Values estimated by a neural network for known or invented materials:

Compound & Space group & Theory & Estimated E$_g$ [eV] \\
\hline
CoAl$_6$Sn$_2$ & P$\bar{6}$2m, hexagonal & ML-r2SCAN meta-GGA & 0.00 \\
Te$_3$WO$_8$ & P1, triclinic & ML-r2SCAN+U & 2.02 \\
Hf$_8$C$_2$O & C2/m, monoclinic & ML-vdW-DF-cx & 0.00 \\
Sn3Sb3As3O16 & Cmc21 & ML-r2SCAN meta-GGA & 2.87 \\